Crystal	Symmetry	Functional	Remark	Result
Ba2Sr2Sb3Ir2Rh10	R-3m	ML-r2SCAN	-	highest plasma frequency 3.12 eV
BaMnOTe	Pnma	ML-r2SCAN + spin-orbit coupling	-	valence spin splitting coefficient α 0.0000 eV Å
TlCo4Ga3	Pmmm	ML-r2SCAN	probably metallic, and in good metals electrons carry most of the heat	minimum lattice thermal conductivity 0.96 W/(m K)
Sb2OS2	P4/nmm	ML-PBEsol+U	-	highest polar longitudinal frequency 506 cm-1